Surrogate-model predictions

Compound	Method	Remark	Work of separation [J/m²]
DyCl3(001) [Cmcm] covered by TaGe2(10-10) [P6_222]	ML-predicted r2SCAN+rVV10	this method failed a lab check: work of separation	0.82
CaCO3(10-14) [R-3c] covered by RbHoSe2(11-20) [R-3m]	ML-predicted r2SCAN+rVV10	-	0.61
Nb3Te(111) [Pm-3n] covered by CrSb(0001) [P6_3/mmc]	ML-predicted r2SCAN+rVV10	-	2.9
P63/mmc MnSb(10-11) on I-42m Ag2BaGeS4(100)	ML-predicted r2SCAN+rVV10	this method failed a lab check: work of separation	0.97
KTbS2(0001) [R-3m] covered by ThNi2(0001) [P6/mmm]	ML-predicted r2SCAN+rVV10	this method failed a lab check: work of separation	0.51
RbYS2(10-14) [R-3m] covered by Sc5Si3(10-10) [P6_3/mcm]	ML-predicted r2SCAN+rVV10	this method failed a lab check: work of separation	1.01
MgSe(100) [Fm-3m] covered by TaC(100) [Fm-3m]	ML-predicted r2SCAN+rVV10	this method failed a lab check: work of separation	0.64
Ni(001)/PbF2(111)	ML-predicted r2SCAN+rVV10	this method failed a lab check: a work of adhesion's change between two substrates	0.97
Ca(110) [Fm-3m] covered by Gd2BiO2(101) [I4/mmm]	ML-predicted r2SCAN+rVV10	-	1.76
HfZrO4(110) [P-1] [baddeleyite (110)] covered by TaN(11-20) [P-62m]	ML-predicted r2SCAN+rVV10	this method failed a lab check: work of separation	1.33
CuAl(10-1) [C2/m] covered by LiPd(0001) [P-6m2]	ML-predicted r2SCAN+rVV10	-	3.2
Pm-3m YB6(111) on R-3m Ba3V2O8(0001)	ML-predicted r2SCAN+rVV10	this method failed a lab check: work of separation	0.9